Surrogate-model predictions

Task: estimate the ML-r2SCAN+rVV10 result for Fd-3m LuIr2(110) on Cmc21 Si2N2O(100) (remark: this method failed a lab check: work of separation).
Answer: work of separation 3.29 J m-2